Throughout this document, values are a machine-learned model's estimates of what the named functional would produce, not calculations or measurements. Some random noise has been added.

This section concerns an extra titanium atom between lattice sites bound to the NV cluster in diamond-cubic germanium (Fd-3m), whose interstitial binding energy (relative to the existing neutral cluster and a distant neutral interstitial, positive if bound) in surrogate HSE06 is 4.54 eV.
If you need the binding energy of the complex for neutral defects (energy cost of separating the pair) for interstitial Mo next to interstitial Ru in diamond-cubic Ge (Fd-3m), surrogate HSE06 gives 0.95 eV.
Turning to a substitutional Al impurity at the Ge site paired with a substitutional Al impurity at the Ge site in zinc-blende Si0.5Ge0.5 (ordered alloy), the surrogate HSE06 binding energy (positive if they attract) (between neutral defects) amounts to 0.5 eV.
For the sequential binding energy (energy with which the preformed neutral cluster holds one further neutral interstitial) of interstitial carbon trapped by a vacancy decorated with one In on adjacent substitutional sites in diamond cubic silicon (Fd-3m, cubic), surrogate HSE06 yields about 5.1 eV.
With exchange and correlation described by surrogate HSE06, the interstitial binding energy (relative to the existing neutral cluster and a distant neutral interstitial, positive if bound) for an extra boron atom between lattice sites bound to the vacancy-centred Be3V cluster in diamond cubic Si (Fd-3m) is about 3.44 eV.
In surrogate HSE06, the neutral-interstitial binding energy associated with the defect in silicon-I made by adding interstitial ruthenium to the Te3V cluster is 1.1 eV.
The surrogate HSE06 value of the interstitial detachment energy (cost of moving the added interstitial far from the cluster, all species neutral) for titanium at an interstitial site attached to a vacant site bordered by three B in substitutional positions in diamond cubic Si (#227) is 3.70 eV.
According to surrogate HSE06, the pair binding energy (positive = bound) for neutral pair from neutral constituents for a complex of a Cr interstitial and substitutional La in diamond-cubic germanium equals 2.0 eV.
Based on surrogate HSE06, the pairing energy (positive means attraction) for neutral pair from neutral constituents for the complex formed by an interstitial S atom and O at a substitutional site (Sᵢ–O_Ge) in Ge is estimated at 2.4 eV.
In the case of N_i–Na_i in germanium, the complex binding energy for neutral pair from neutral constituents (> 0 is attractive) from surrogate HSE06 is 1.0 eV.
The surrogate HSE06 prediction for the neutral-interstitial binding energy of an extra titanium atom between lattice sites attached to a cluster of two S substituted next to a vacancy in diamond cubic Si (Fd-3m) is 2.0 eV.
Note on boron at an interstitial site attached to a vacancy whose nearest neighbours include four Ga in elemental silicon (remark: all defects neutral): interstitial-to-cluster binding energy with surrogate HSE06 is 4.0 eV.
Next is substitutional indium complexed with substitutional platinum (In_Si–Pt_Si) in diamond cubic Si, where surrogate HSE06 puts the binding energy (positive if they attract) (between neutral defects) at 0.56 eV.
The table lists the surrogate HSE06 complex binding energy for neutral defects (energy released on pairing) for the (Ptᵢ–Sn_Ge) defect complex in zinc-blende Si₀.₅Ge₀.₅ (chemically ordered alloy) as 0.32 eV.
Surrogate HSE06 | the O interstitial neighboring the Na interstitial (O_i–Na_i) in zincblende SiGe (an ordered alloy) | binding energy (positive if they attract) (between neutral defects) | 0.8 eV
Our surrogate HSE06 estimate of the E_bind (positive = bound) for neutral pair from neutral constituents for the (Be_Ge–V_Si) defect complex in zinc-blende SiGe (ordered alloy phase) is 1.2 eV.
Here the E_bind for neutral pair from neutral constituents (energy cost of separating the pair) for the molybdenum–palladium complex (Mo_Ge–Pd_Ge) in diamond-cubic Ge is given by surrogate HSE06 as 0.53 eV.
